Q: What does ML-r2SCAN+SOC give for C24H40O6 (space group P-1, #2)?
A: The r2SCAN gap with the coupling is 4.90 eV.

Task: estimate the ML-r2SCAN+SOC result for PbNb2O6 (space group R3, #146).
Answer: r2SCAN gap with the coupling 3.12 eV

Task: estimate the ML-r2SCAN+SOC result for LaBiSe3 (space group Pccn, #56).
Answer: r2SCAN gap with the coupling 0.81 eV

Q: What does ML-r2SCAN+SOC give for SrNb3VMo2O17 (space group F222, #22)?
A: The r2SCAN gap with the coupling is 2.26 eV.

Q: What does ML-r2SCAN+SOC give for KV3O6(SO3)2 (space group P6_3, #173)?
A: The r2SCAN gap with the coupling is 1.79 eV.

Q: What does ML-r2SCAN+SOC give for NiAl32Sb32 (space group P-43m, #215)?
A: The r2SCAN gap with the coupling is 0.67 eV.

Task: estimate the ML-r2SCAN+SOC result for RaTl6Zn3Sn3Cl22 (space group Fm-3m, #225).
Answer: r2SCAN gap with the coupling 2.50 eV

Q: What does ML-r2SCAN+SOC give for C7H12NTe5Ag (space group P-1, #2)?
A: The r2SCAN gap with the coupling is 0.98 eV.